1. bilayer SnBi2Se4: ML-r²SCAN+rVV10 (remark: this method failed a lab check) W_sep 0.30 J/m^2
2. Sr2BSb2I in R-3m: ML-r²SCAN (remark: without LO-TO splitting) highest Γ-point phonon frequency 763 cm-1
3. Zr5Bi in Cmmm: ML-r²SCAN unscreened plasma frequency 3.0 eV
4. NbVGeC(10-11) in P-3m1: ML-r²SCAN surface energy per unit area 2.1 J/m^2
5. amorphous Al54Co46 oxide: ML-r²SCAN+rVV10 (remark: a learned potential made the glass) formation energy per atom (E_form) -2.6 eV atom⁻¹
6. Li3Ti2O5(110) in Immm: ML-r²SCAN vacuum work function 2.4 eV
7. Sr3P2O2Se6 in Cmce: ML-G0W0 with spin-orbit coupling predicted band gap 2.9 eV
8. In solute in Au at 850 K: ML-r²SCAN Gibbs free energy of grain boundary segregation -0.2 eV
9. body-centered tetragonal In(101) on top of orthorhombic In4Se3(010): ML-r²SCAN+rVV10 (remark: this method failed a lab check) ideal work of separation 0.4 J/m^2
10. K2LaBiO4 in P2/m: ML-r²SCAN G 37 GPa
11. C14H15FeNO2 in P21: ML-r²SCAN+U and HSE06 low-frequency dielectric constant 3.8
12. BaSn4O9 in P321, Ga_Sn defect: an ML model of the study of a defect (r²SCAN, against HSE06's band edges) (remark: further charges may be stable) defect formation energy (DFE) with EF at the center of the band gap, under defect-favoring growth conditions 1.2 eV
13. Sr2CoTaO6 in Fm-3m: ML-HSE predicted band gap 4.0 eV
14. SrYCuSeS2 in Cmcm: ML-r²SCAN hole effective mass 1.0 mₑ
15. a-Ge15Se51Te19Ti15: ML-r²SCAN+rVV10 (remark: a learned potential made the glass) formation energy per atom (E_form) -0.4 eV atom⁻¹
16. NaMg2AlS4(110) in Pmn21: ML-RPBE RPBE ΔE_ads(*H) 1.9 eV
17. Zr2TiBeB5 in P3m1: ML-r²SCAN room-temperature resistivity 9 μΩ-cm
18. TaNb2V2CSe4 in P1: ML-r²SCAN+rVV10 predicted band gap 0.0 eV
19. AlAs0.9375Sb0.0625/Ge on Si(001): ML-HSE06 + SOC (remark: this method failed a lab check) conduction-band offset (Ge minus AlAs0.9375Sb0.0625) 0.3 eV
20. a-Ta0.4Hf0.28La0.17Zr0.15O2.115: ML-r²SCAN+rVV10 (remark: a learned potential made the glass) density (d) 7.7 g/cm^3
21. SiH4C7N12 in Iba2: ML-r²SCAN+rVV10 predicted band gap 3.3 eV
22. CsInSb3As in P1, Cs_i defect: ML-DD-RSH-CAM (remark: further charges may be stable) (1+/0) thermodynamic transition level above the valence band edge 1.3 eV
23. Sr3Ti2O7 in I4/mmm, Nb_Ti defect: ML-HSE (remark: further charges may be stable) (0/1-) thermodynamic transition level above the valence band edge 3.8 eV
24. NaSbTeO6 in P-31c, Sb_Te–Te_Sb double antisite, charge: 0: ML-r²SCAN site-exchange energy for two neighboring atoms 0.9 eV
25. β-Ba2TiO4(001)/tetragonal AlInP2(100) [zincblende (110)] interface: ML-r²SCAN+rVV10 with HSE06 band edges valence-band offset (Ba2TiO4 minus AlInP2) -1.9 eV
26. GaSb/In0.3125Ga0.6875As0.75Sb0.25 heterostructure, (001) orientation, at the in-plane lattice constant of InAs: ML-HSE06 + SOC (remark: this method failed a lab check) valence-band offset (GaSb minus In0.3125Ga0.6875As0.75Sb0.25) 0.2 eV
27. SnSiO4(10-1) in P2/c: ML-r²SCAN ionisation energy 7.6 eV
28. Zr2Al10Ni3Pt in Cmcm: ML-r²SCAN G 86 GPa
29. (Ce,Na)Ox-inserted amorphous SiO2/HfO2 (inserted cations: 50% Ce, 50% Na): ML-r²SCAN (remark: a learned potential made the glass; this method failed a lab check; the HfO2 is largely crystalline) threshold voltage shift -0.97 V
30. Au(100) contact to 1L PbI2: ML-r²SCAN+rVV10 with HSE06 band edges (remark: this method failed a lab check) n-type Schottky barrier height 0.2 eV
31. HfPt6O8 in Pm-3: ML-r²SCAN room-temperature resistivity 15 μΩ-cm
32. InAs0.5P0.5/Cd0.8125Mg0.1875Se on AlSb(110): ML-HSE06 + SOC (remark: this method failed a lab check) conduction-band offset (Cd0.8125Mg0.1875Se minus InAs0.5P0.5) 0.4 eV